Please note that all values here are machine-learned estimates of the indicated method's results, not actual calculations or measurements. Some random noise has been added.

Evaluating the segregation energy per dopant atom for the Hf5Si3/Ge(110) interface with the Nb_i defect (remark: an idealized interface) with estimated r2SCAN gives -3.91 eV.
Here the pair binding strength (energy by which the neutral pair lies below its separate neutral constituents) for Nb at a site normally held by C adjacent to the Te_C substitutional defect in diamond is given by estimated HSE06 as 1.67 eV.
The estimated r2SCAN functional places the best-site segregation energy for interstitial O at the boundary between Si(001) and a film of Zr3In (remark: an idealized interface) at -0.3 eV.
As for the Na(110)/TiO2-ended SrTiO3(001) (cubic perovskite structure) interface after the addition of 1.4e15 B atoms per square centimetre (remark: this method failed a lab check: a work of adhesion's change between two substrates), the relaxed separation work (lower of the values for leaving the impurity on the film or on the substrate) with estimated r2SCAN+rVV10 comes out at 0.9 J/m².
The predicted pair binding energy (energy of the isolated neutral defects minus that of the neutral pair) for Cd substituting for Ge immediately neighbouring a single Ge vacancy in germanium, using estimated HSE06, is 1.77 eV.
The estimated r2SCAN+rVV10 number for the relaxed work of separation (cost per unit area of detaching the film, with the impurity on the more favourable face) of Al(001)/Ga2O3(010) (β-gallia structure) with 1.1e15 Zr atoms per square centimetre between film and substrate (remark: this method failed a lab check: a work of adhesion's change between two substrates) is about 3.00 J/m².
Turning to one Y atom in place of a host Si atom next to an interstitial Ru atom in SiGe, ordered as zinc blende (the real alloy is random), the estimated HSE06 association energy (energy released on pairing, with all species neutral) amounts to 2.3 eV.
The predicted segregation energy (best interface site versus semiconductor bulk, negative values favour pile-up) for Ti at an interstitial site in the interfacial region of RhGe/Ge(001) (remark: an idealized interface), using estimated r2SCAN, is about -2.6 eV.
With exchange and correlation described by estimated r2SCAN, the interfacial work of separation for a film of TiAl(101) on Al-ended 211 MAX-type Ti2AlN(0001) with an amount of N equivalent to 0.79 ML at the interface (remark: not checked against measurements) is 1.7 J/m².
Question: For a film of TiAl(101) on Ti-ended Ti2SnC(0001) (211 MAX structure) with a sheet density of 1.2e15 B atoms per cm² at the interface (remark: not checked against measurements), what is the work of separation in estimated r2SCAN? Answer: 4.5 J/m2.
If you need the defect-defect binding energy for a defect pair in Ge with Br on a host lattice site next to one Sb atom in place of a host Ge atom (remark: all defects neutral), estimated HSE06 gives about 1.21 eV.
Question: For the S interstitial next to Sc on the Sr sublattice in tetragonal SrTiO3, what is the neutral-state binding energy in estimated HSE06? Answer: 3.4 eV.
The estimated r2SCAN+rVV10 functional places the film-substrate work of separation (including relaxation, with the impurity remaining on the surface where it is more stable) for Co(0001) on MgGa2O4(001) (spinel structure) with 10.1 atoms/nm² of N where the two meet (remark: this method failed a lab check: a work of adhesion's change between two substrates) at 0.65 J/m2.
The estimated r2SCAN result for the work of separation of bixbyite-type Sc2O3(110) coated with Ba(110), with an amount of F equivalent to 0.88 ML at the boundary (remark: not checked against measurements) is 1.2 J/m2.
This section concerns a layer of Pb(001) on a substrate of Ta-ended TaB2(0001) (aluminium diboride structure) with S at 12.1 atoms per nm² sandwiched between them (remark: not checked against measurements), whose relaxed work of adhesion in estimated r2SCAN is 0.1 J/m².
Result for Ti on the Ge sublattice directly beside a single Al interstitial in germanium, estimated HSE06 level, pair stabilization energy (energy saved by combining two neutral defects into a neutral complex): 1.4 eV.
